Surrogate-model predictions for real and hypothetical materials (not calculations)

At the ML-r2SCAN level, monoclinic Sm-Ni-Pd-Au compound Sm3NiPd4Au (P21/m) shows an unscreened plasma frequency of 2.97 eV.
According to ML-r2SCAN, tetragonal BaAg2Si2 (barium silver silicide) (I4/mmm) has an unscreened plasma frequency of 5.05 eV.
At the ML-r2SCAN level, cubic Mg-Nb-Ni-Ir compound MgNbNiIr (F-43m) shows an unscreened plasma frequency of 1.17 eV.
According to ML-r2SCAN, rhombohedral Sc3GeN (R-3c) has an unscreened plasma frequency of 3.11 eV.
According to ML-r2SCAN, tetragonal Ca-Pt-Pb compound Ca4PtPb3 (P4/mmm) has an unscreened plasma frequency of 5.55 eV.
At the ML-r2SCAN level, orthorhombic Y2Ge3Ga (Pmm2) shows an unscreened plasma frequency of 4.70 eV.
According to ML-r2SCAN, PtZn2Ga6 (Immm) has an unscreened plasma frequency of 6.54 eV.
At the ML-r2SCAN level, Mg6Ir5Zn (Cmmm) shows an unscreened plasma frequency of 5.34 eV.